| compound | symmetry | method | remark | ionization energy [eV] |
|---|---|---|---|---|
| KNaNdNbO<sub>5</sub> (001) | P4/nmm, #129 | ML-DFT (r2SCAN) | 4f levels left out | 4.42 |
| BaGa<sub>2</sub>TeO<sub>6</sub> (001) | P-1, #2 | ML-DFT-PBEsol | - | 4.60 |